ML-r²SCAN+rVV10 gives C13H9MnTaO5 (Imma) an atomization energy per atom of 5.58 eV per atom.

ML-r²SCAN gives Ni5Rh2Ir4 (Pbam) an atomization energy per atom of 5.68 eV per atom.

ML-r²SCAN+rVV10 gives Au4RbCsP2 (I-4m2, no. 119) an atomization energy per atom of 3.41 eV per atom.

ML-r²SCAN predicts that Ir10Mo2Ga3Al2Ta3 (P4/mmm, no. 123) has an atomization energy per atom of 6.75 eV per atom.

ML-r²SCAN predicts that Sr3PdF9 (Fm-3m, no. 225) has an atomization energy per atom of 4.68 eV per atom.

ML-r²SCAN gives AlNiCoCr (Pmmm, no. 47) an atomization energy per atom of 4.36 eV per atom.

ML-r²SCAN gives TiPdAgIn (F-43m) an atomization energy per atom of 3.83 eV per atom.

ML-r²SCAN+rVV10 predicts that C16H13Cl6N5O (P1, no. 1) has an atomization energy per atom of 4.73 eV per atom.